* Re24Al5 [I-43m]: ML-r2SCAN ε_2 at 3 eV excluding the intraband (Drude) term 27.4